Machine-learning estimates for known or invented materials.

Within ML-HSE06, MgAu$_{2}$S$_{4}$O$_{16}$ [Fdd2] is found to have an ε$_{inf}$ of 2.9.

In$_{2}$ZnTe$_{2}$S$_{2}$ [C2] was studied in ML-r2SCAN, where its electronic part of the relative permittivity at the r²SCAN level equals 7.3.

Ti$_{7}$Ba$_{16}$GeS$_{32}$ [P1] was studied in ML-r2SCAN, where its electronic part of the relative permittivity at the r²SCAN level equals 5.2.

Within ML-HSE06, RbHgCl3 [Pnma] is found to have an ε$_{inf}$ of 3.1.

Within ML-HSE06, NH$_{4}$Co(HCO$_{2}$)Cl$_{2}$ [C2/c] is found to have an ε$_{inf}$ of 2.8.

Within ML-HSE06, Re$_{3}$NbCa$_{3}$NaRb$_{9}$O$_{21}$ [P$\bar{1}$] is found to have an ε$_{inf}$ of 3.5.

Within ML-HSE06, ZrRh$_{2}$S$_{5}$ [P3] is found to have an ε$_{inf}$ of 13.

Within ML-HSE06, BaGe$_{2}$S$_{5}$ [Cmce] is found to have an ε$_{inf}$ of 5.1.

ScCdRbSe$_{3}$ [P2$_{1}$/m] was studied in ML-HSE06, where its ε$_{inf}$ equals 5.4.

Within ML-PBE0, ZrGe$_{3}$Bi$_{8}$O$_{20}$ [P2/c] is found to have an ε$_{inf}$ of 4.6.

Within ML-HSE06, TcAgO$_{3}$F$_{2}$ [P2$_{1}$/m] is found to have an ε$_{inf}$ of 3.9.

La$_{6}$O$_{10}$ [C2/m] was studied in ML-HSE06, where its ε$_{inf}$ equals 3.9.

Within ML-r2SCAN, TiHfCsN$_{3}$ [P1] is found to have an electronic part of the relative permittivity at the r²SCAN level of 6.7.

Within ML-HSE06, BaAgPO4 [Pnma] is found to have an ε$_{inf}$ of 3.1.

AgBe2GaS4 [R32] was studied in ML-HSE06, where its ε$_{inf}$ equals 5.3.

CeLa$_{2}$Rb$_{2}$O$_{6}$ [P$\bar{4}$2m] was studied in ML-r2SCANh, where its ε$_{inf}$ equals 3.5.